crystal  functional  remark  result
InGaAs (43.75% In)/Si0.71875Ge0.15625Sn0.125 heterostructure grown on GaAs(001)  ML-HSE06 + spin-orbit coupling  this method failed a lab check  valence band offset ΔE_v (positive if lower in Si0.71875Ge0.15625Sn0.125) 0.0 eV
AlGaN (68.75% Al)/In0.1875Al0.125Ga0.6875N heterostructure grown on GaN(0001)  ML-HSE06 + spin-orbit coupling  this method failed a lab check  valence band offset ΔE_v (positive if lower in In0.1875Al0.125Ga0.6875N) -0.5 eV
In0.125Ga0.875As0.75P0.25/CdS heterostructure grown on In0.81Al0.19As(001)  ML-HSE06 + spin-orbit coupling  this method failed a lab check  valence band offset ΔE_v (positive if lower in CdS) 1.4 eV
CdSSe (43.75% Se)/InGaAs (87.5% In) heterostructure grown on InP(001)  ML-HSE06 + spin-orbit coupling  this method failed a lab check  valence band offset ΔE_v (positive if lower in In0.875Ga0.125As) -1.1 eV
In0.25Al0.125Ga0.625As/In0.1875Al0.6875Ga0.125As heterostructure grown on InP(001)  ML-HSE06 + spin-orbit coupling  this method failed a lab check  valence band offset ΔE_v (positive if lower in In0.1875Al0.6875Ga0.125As) 0.3 eV
AlAsSb (37.5% Sb)/In0.25Al0.75As0.875P0.125 heterostructure grown on InP(001)  ML-HSE06 + spin-orbit coupling  this method failed a lab check  valence band offset ΔE_v (positive if lower in In0.25Al0.75As0.875P0.125) 0.3 eV
AlAsSb (25% Sb)/In0.3125Al0.6875As0.9375Sb0.0625 heterostructure grown on InAs(001)  ML-HSE06 + spin-orbit coupling  this method failed a lab check  valence band offset ΔE_v (positive if lower in In0.3125Al0.6875As0.9375Sb0.0625) 0.0 eV
In0.9375Ga0.0625As0.25P0.75/InAlAs (18.75% In) heterostructure grown on InAs(110)  ML-HSE06 + spin-orbit coupling  this method failed a lab check  valence band offset ΔE_v (positive if lower in In0.1875Al0.8125As) 0.0 eV
ZnS/Ge0.90625Sn0.09375 on Si0.75Ge0.25(001)  ML-HSE06 + spin-orbit coupling  this method failed a lab check  valence band offset ΔE_v (positive if lower in Ge0.90625Sn0.09375) -2.2 eV
Zn0.9375Cd0.0625Se0.625Te0.375/AlAs0.4375Sb0.5625 on InP(001)  ML-HSE06 + spin-orbit coupling  this method failed a lab check  valence band offset ΔE_v (positive if lower in AlAs0.4375Sb0.5625) -0.6 eV
InGaAs (93.75% In)/MgSe heterostructure grown on GaSb(001)  ML-HSE06 + spin-orbit coupling  this method failed a lab check  valence band offset ΔE_v (positive if lower in MgSe) 1.7 eV
InAs/AlAs0.4375Sb0.5625 on AlSb(110)  ML-HSE06 + spin-orbit coupling  this method failed a lab check  valence band offset ΔE_v (positive if lower in AlAs0.4375Sb0.5625) 0.0 eV
ZnSe/InGaAs (56.25% In) heterostructure grown on InP(001)  ML-HSE06 + spin-orbit coupling  this method failed a lab check  valence band offset ΔE_v (positive if lower in In0.5625Ga0.4375As) -0.7 eV
In0.125Ga0.875P0.75Sb0.25/GaAs0.8125Sb0.1875 on GaAs(001)  ML-HSE06 + spin-orbit coupling  this method failed a lab check  valence band offset ΔE_v (positive if lower in GaAs0.8125Sb0.1875) -0.2 eV
MgZnO (18.75% Mg)/MgZnO (37.5% Mg) heterostructure grown on Al0.25Ga0.75N(0001)  ML-HSE06 + spin-orbit coupling  this method failed a lab check  valence band offset ΔE_v (positive if lower in Mg0.375Zn0.625O) 0.2 eV
AlGaAs (31.25% Al)/AlPSb (37.5% Sb) heterostructure grown on GaSb(001)  ML-HSE06 + spin-orbit coupling  this method failed a lab check  valence band offset ΔE_v (positive if lower in AlP0.625Sb0.375) 0.2 eV
Al0.5Ga0.5As0.3125P0.6875/AlAs0.8125P0.0625Sb0.125 heterostructure grown on InP(110)  ML-HSE06 + spin-orbit coupling  this method failed a lab check  valence band offset ΔE_v (positive if lower in AlAs0.8125P0.0625Sb0.125) 0.0 eV
MgS0.875Se0.125/In0.125Al0.3125Ga0.5625As0.5625Sb0.4375 on Si0.5Ge0.5(001)  ML-HSE06 + spin-orbit coupling  this method failed a lab check  valence band offset ΔE_v (positive if lower in In0.125Al0.3125Ga0.5625As0.5625Sb0.4375) -2.5 eV
Hg0.25Zn0.75S0.9375Te0.0625/AlAsP (81.25% P) heterostructure grown on InP(001)  ML-HSE06 + spin-orbit coupling  this method failed a lab check  valence band offset ΔE_v (positive if lower in AlAs0.1875P0.8125) -0.2 eV
In0.625Ga0.375P/Hg0.0625Zn0.9375Se0.9375Te0.0625 on InAs(001)  ML-HSE06 + spin-orbit coupling  this method failed a lab check  valence band offset ΔE_v (positive if lower in Hg0.0625Zn0.9375Se0.9375Te0.0625) 0.2 eV
HgMgTe (68.75% Hg)/CdMgTe (31.25% Cd) heterostructure grown on MgTe(001)  ML-HSE06 + spin-orbit coupling  this method failed a lab check  valence band offset ΔE_v (positive if lower in Cd0.3125Mg0.6875Te) 0.6 eV
In0.125Ga0.875As0.1875Sb0.8125/InGaSb (6.25% In) heterostructure grown on MgSe(001)  ML-HSE06 + spin-orbit coupling  this method failed a lab check  valence band offset ΔE_v (positive if lower in In0.0625Ga0.9375Sb) -0.1 eV
In0.625Al0.1875Ga0.1875As/ZnCdSe (18.75% Zn) heterostructure grown on In0.5625Ga0.4375As(001)  ML-HSE06 + spin-orbit coupling  this method failed a lab check  valence band offset ΔE_v (positive if lower in Zn0.1875Cd0.8125Se) 0.7 eV
InAlP (75% In)/ZnSeTe (37.5% Te) heterostructure grown on InP(001)  ML-HSE06 + spin-orbit coupling  this method failed a lab check  valence band offset ΔE_v (positive if lower in ZnSe0.625Te0.375) -0.1 eV